Compound	Space group	Theory	Largest gap in the vibrational density of states (VDOS) [cm⁻¹]
YRe2SiC	C2/m	ML-r2SCAN meta-GGA	293
MoRu$_3$	P6$_3$/mmc	ML-r2SCAN meta-GGA	0
La3YCr4O16	P-4m2	ML-r2SCAN+U	224
RbTaNb2O8	C2/c	ML-r2SCAN+rVV10	31
Zr$_2$As$_2$O$_7$	P-1	ML-r2SCAN meta-GGA	22
Mn3(AsO4)2	P21/c	ML-r2SCAN+U	247
CuCdDySe$_3$	Cmcm	ML-r2SCAN meta-GGA	1
TaAsF10	C2/m	ML-r2SCAN+rVV10	95